formula  space group  system  method  remark  result
MoB/F-terminated diamond(111) metal-semiconductor junction  -  -  ML-r2SCAN with HSE06 band edges  this method failed a lab check  E_c − E_F at the interface 0.90 eV
Mn5Si3-type Ti₅Si₃(101̄0) contact to orthorhombic LaOS(111)  -  -  ML-r2SCAN+rVV10 with HSE06 band edges  this method failed a lab check  E_c − E_F at the interface 0.99 eV
CrCsO₃Cl  #62  O self-interstitial  ML-HSE  further charges may be stable  trap level E_t − E_v (+1/0) 1.41 eV
SrCa₂As₂O₈  #148  -  ML-HSE  without LO-TO splitting  top zone-centre optical mode 876 cm-1
Sr2Zn2FeO6  P1  neutral O vacancy, O-rich  ML-r²SCAN  -  formation enthalpy 1.56 eV
Al0.8125Ga0.1875As0.0625Sb0.9375/GaAs0.5P0.5 on In0.625Ga0.375Sb(001)  -  -  ML-HSE06+SOC  this method failed a lab check  hole barrier from Al₀.₈₁₂₅Ga₀.₁₈₇₅As₀.₀₆₂₅Sb₀.₉₃₇₅ into GaAs₀.₅P₀.₅ -0.18 eV
Ga₂Zn₄Ca₅Li₂Se₉S₄  #121  Li interstitial migration, ion charge: 1, path: the easiest  ML-r2SCAN on a learned potential's paths  -  migration energy ΔE_m 0.34 eV
amorphous boron hafnium tungsten barium oxide (Hf/(B+Hf+W+Ba) = 0.24, W/(B+Hf+W+Ba) = 0.11, Ba/(B+Hf+W+Ba) = 0.11)  -  -  ML-r2SCAN with HSE06's shift  a learned potential made the glass; this method failed a lab check  estimated Tauc band gap 4.63 eV
(001)-oriented ScPt₂AsSe₂ surface  #4  -  an ML model of the study of adsorption in HSE06+D4 (starting from r2SCAN's structures)  -  adsorption energy ΔE_H calculated with HSE06+D4 -0.21 eV
LaTiO3Br  Amm2  -  ML-HSE  -  estimated band-gap energy 4.01 eV
amorphous Zr73Ba27 oxide  -  -  ML-r2SCAN+rVV10  a learned potential made the glass  mass per unit volume 5.33 g/cm^3
LaAlO3/NaSbO3 on LSAT(001)  -  -  an ML model of a dielectric-dependent hybrid+SOC  this method failed a lab check  electron barrier from LaAlO₃ into NaSbO₃ -2.70 eV
Mg3Si2  P4/mbm  (201) surface  ML-GGA-PBEsol  -  E_surf 0.84 J/m²
Pd₇Zn₇MnHf  #12  -  ML-r²SCAN  -  plasma energy 3.75 eV
β-Al1.25In0.25Ga0.5O3/β-Al0.25Ga1.75O3 on β-Al0.75Ga1.25O3(001)  -  -  an ML model of a dielectric-dependent hybrid+SOC  this method failed a lab check  electron barrier from β-Al₁.₂₅In₀.₂₅Ga₀.₅O₃ into β-Al₀.₂₅Ga₁.₇₅O₃ -0.44 eV
InPC₂  #26  -  an ML model of an optimally tuned hybrid with spin-orbit coupling  -  estimated band-gap energy 1.95 eV